Machine-learning estimates for real and hypothetical materials (not first-principles results):

ML-DFT-r2SCAN run on (310)-oriented Pd₃Ni₃Co₂Fe surface [Imm2, #44] finished: surface energy γ = 1.89 J/m²